Machine-learning estimates, not calculations

According to surrogate r2SCAN+rVV10, Sn(100) on an AuI(001) substrate (remark: this method failed a lab check: work of separation) has a work of separation of 0.29 J m-2.
According to surrogate r2SCAN+rVV10, Ta3B2(100) on a Cd(10-10) substrate has a work of separation of 2.49 J m-2.
According to surrogate r2SCAN+rVV10, CoAl(110) on a PtS(001) substrate (remark: this method failed a lab check: work of separation) has a work of separation of 2.05 J m-2.
At the surrogate r2SCAN+rVV10 level, Pmmn Cu3Al(021) on P4/mmm CuAu(110) shows a work of separation of 2.89 J m-2.
According to surrogate r2SCAN+rVV10, In(101)/LiGaO2(100) (β-NaFeO2 type) (remark: this method failed a lab check: a work of adhesion's change between two substrates) has a work of separation of 1.25 J m-2.
According to surrogate r2SCAN+rVV10, AuI(001) on a GaTe(20-1) substrate has a work of separation of 0.17 J m-2.
At the surrogate r2SCAN+rVV10 level, Mo3Ga(110) on a PdGa(110) substrate shows a work of separation of 4.62 J m-2.
According to surrogate r2SCAN+rVV10, Nb5Se4(100) on a MgAl2Se4(0001) substrate (remark: this method failed a lab check: work of separation) has a work of separation of 0.17 J m-2.
According to surrogate r2SCAN+rVV10, Pnnm PtGe2(101) on Fm-3m NiSi2(111) has a work of separation of 2.1 J m-2.
According to surrogate r2SCAN+rVV10, CuAu3(100) on a Ca2PI(10-14) substrate (remark: this method failed a lab check: work of separation) has a work of separation of 1.29 J m-2.
According to surrogate r2SCAN+rVV10, Imm2 Cu2GeTe3(101) on R-3m RbLaO2(0001) (remark: this method failed a lab check: work of separation) has a work of separation of 0.4 J m-2.
According to surrogate r2SCAN+rVV10, Zr5Al3C(0001) on a rhombohedral MoS2(0001) substrate (remark: this method failed a lab check: work of separation) has a work of separation of 1.37 J m-2.
At the surrogate r2SCAN+rVV10 level, polar orthorhombic ZrO2(100) on a Ba2ZnSb2(010) substrate shows a work of separation of 0.86 J m-2.
At the surrogate r2SCAN+rVV10 level, ZrC(100) on a Pd2B(110) substrate shows a work of separation of 2.06 J m-2.
At the surrogate r2SCAN+rVV10 level, Os(0001) on PtSi(111) (MnP structure) (remark: this method has passed no lab check, and failed one on pairs that react) shows a work of separation of 3.75 J m-2.
According to surrogate r2SCAN+rVV10, Fdd2 PtF4(100) on R-3 MgPSe3(0001) has a work of separation of 0.35 J m-2.
According to surrogate r2SCAN+rVV10, Hf3Al3C5(0001) on a TiTc(111) substrate has a work of separation of 3.66 J m-2.
At the surrogate r2SCAN+rVV10 level, BiOF(001) on a CuCl(110) substrate shows a work of separation of 0.28 J m-2.
According to surrogate r2SCAN+rVV10, P-6m2 NbN(10-12) on Cmcm NbB(010) has a work of separation of 4.17 J m-2.
According to surrogate r2SCAN+rVV10, TaC(100) on a La2SiO5(010) substrate (remark: this method failed a lab check: work of separation) has a work of separation of 1.08 J m-2.
At the surrogate r2SCAN+rVV10 level, Mo(110)/OsB2(110) (ruthenium diboride type) (remark: this method has passed no lab check, and failed one on pairs that react) shows a work of separation of 5.02 J m-2.
According to surrogate r2SCAN+rVV10, NbIr3(110) on a CuGaSe2(110) substrate (remark: this method failed a lab check: work of separation) has a work of separation of 2.83 J m-2.
At the surrogate r2SCAN+rVV10 level, monoclinic MoO2(100) on a ThRh3(111) substrate shows a work of separation of 2.16 J m-2.
At the surrogate r2SCAN+rVV10 level, P4/mmm FePd(001) on P63/mmc Ti3Al(0001) shows a work of separation of 4.6 J m-2.